Estimates from a network trained on simulations for possibly hypothetical materials (not simulated directly)

Ca3In2Se6 (space group R3), at 300 K / ML-r²SCAN+rVV10 / phonon thermal conductivity of the isotopically pure crystal 0.8 W m-1 K-1
Mo(110)–GaN(11−20) (wurtzite structure) interface / ML-r²SCAN+rVV10 with HSE06 band edges / n-type SBH 1.0 eV
AuCa on amorphous SiO2 / ML-r2SCAN meta-GGA (remark: a learned potential made the glass) / unrelaxed work of adhesion 1.9 J m⁻²
Fe3Nb5(111) surface (space group C2/m) / ML-r2SCAN meta-GGA / E_vac − E_F 3.8 eV
CsI3LiTl (space group Cmcm) / ML-r²SCAN+rVV10 / effective hole mass 1.4 m_e
CaBi2F8 (space group Pnc2), (110) surface / ML-r2SCAN meta-GGA / ionization energy 7.8 eV
CF7N(101) surface (space group Cm), from the bulk band edges / ML-HSE06 hybrid DFT / ionization energy 10.8 eV
P3Ru2Ti(10-14) surface (space group R-3m) / ML-r²SCAN+rVV10 / surface formation energy 1.4 J m⁻²
amorphous In16Sb11Te70Se3 / ML-r²SCAN+rVV10 (remark: a learned potential made the glass) / modulus of elasticity 22 GPa
HfN contact on 3C-SiC(110) / ML-r²SCAN with HSE06 band edges (remark: this method failed a lab check) / n-type SBH 0.5 eV
P212121 KAs(001) on P63mc PbI2(0001) [4H polytype] / ML-r²SCAN+rVV10 with HSE06 band edges / valence-band edge of the film above that of the substrate 2.6 eV
GaSeCl (space group Pnnm), Cl vacancy / ML-HSE06 hybrid DFT (remark: further charges may be stable) / trap level E_t − E_v (0/+1) 2.1 eV
Ag0.5K0.5TaO3/PbTi0.5Hf0.5O3 interface, pseudomorphic on Sr0.5Pb0.5TiO3(001) / an ML model of a dielectric-dependent hybrid + spin-orbit coupling (remark: this method failed a lab check) / conduction-band edge of the second layer above that of the first layer 0.4 eV
largely disordered Zn3Zr on Al2O3 / ML-r2SCAN meta-GGA (remark: a learned potential made the glass) / unrelaxed work of adhesion 2.1 J m⁻²
O2Si (space group I-42d), N substitutional on O (N_O), in the growth that favours it most / ML-r²SCAN with HSE06 band edges (remark: further charges may be stable) / formation energy with the Fermi level at midgap 2.6 eV
Fe2LiO (space group R-3m) / ML-r2SCAN meta-GGA / rigidity modulus 58 GPa
AlInO5Sn (space group Pnnm) / ML-r²SCAN+rVV10 / effective hole mass 3.2 m_e
V(110) on ZnWO4(010) (wolframite structure) / ML-r²SCAN+rVV10 with HSE06 band edges / n-type SBH 0.4 eV
La2Mg16Sn(10-14) surface (space group R3m) / ML-RPBE / RPBE-calculated adsorption energy E_ads for CO -1.2 eV
BiMnO5V (space group P2_1/c) / ML-r²SCAN+U / effective mass of electrons 5 m_e
Si–Dy0.7Mg0.3O1.16N0.13 interface / ML-r²SCAN with hybrid band edges (remark: a learned potential made the glass; this method failed a lab check; 4f levels left out) / electron tunneling barrier 1.4 eV
bcc Cr, dilute limit of Mg doping / ML-r2SCAN meta-GGA / heat of solution with respect to the pure elemental solute 1.3 eV
SrFe3Si2O8(OH) (space group P21/c) / ML-r²SCAN+U / formation energy from the elements -2.4 eV/atom
Zr2Mn3Fe3Si4 (space group P1) / ML-r2SCAN meta-GGA / mean linear CTE at room temperature 9 ×10⁻⁶ K⁻¹